Calculated results with some random noise added

| Crystal | Symmetry | Case | Functional | Remark | Result |
|---|---|---|---|---|---|
| silicon | - | phosphorus on the silicon site next to a zinc atom occupying a silicon site | approximate HSE06 | - | equilibrium binding energy at the valence band's top 0.82 eV |
| α-quartz SiO2 | - | P on Si's site next to interstitial O | approximate HSE06 | the host may rearrange around P_Si–O_i(-3); P_Si–O_i(-3) may not be converged; at or just beyond a band edge in HSE06 | -1/-3 charge-state transition energy above the VBM 7.76 eV |
| monoclinic HfO2 | P21/c | N_O-Ta_Hf complex | approximate HSE06 | - | 0/-1 thermodynamic level (from VBM) 4.88 eV |
| baddeleyite (ZrO2) | - | C on O's site next to Mg on Zr's site | approximate HSE06 | - | 0/-2 ionization level above the VBM 3.23 eV |
| wurtzite GaN | P63mc | substitutional Fe on the Ga site in the first coordination shell of one C atom in place of a host N atom | approximate HSE06 | - | energy gain upon C_N(-1) + Fe_Ga(0) → C_N–Fe_Ga(-1) -0.12 eV |
| TiO2 | - | diffusing Ag interstitials in charge state +2, rutile, unpaired electrons: 1 | approximate HSE06 | The test that the top is a first-order saddle didn't settle | long-range migration barrier (along [0 0 1]) 0.08 eV |
| β-Ga2O3 | C2/m | complex of substitutional F on the O sublattice and N in place of one O atom | approximate HSE06 | - | +1/0 thermodynamic level below the CBM 2.14 eV |
| 4H-SiC | P63mc | Ge_Si-S_C pair | approximate HSE06 | - | complex binding energy, Ge_Si(0) + S_C(0) → Ge_Si–S_C(0) -0.26 eV |
| alpha-Al2O3 | - | N atom occupying an O site beside Mg substituting for Al | approximate HSE06 | - | charge-conserving binding energy for Mg_Al(-1) + N_O(0) → Mg_Al–N_O(-1) 0.43 eV |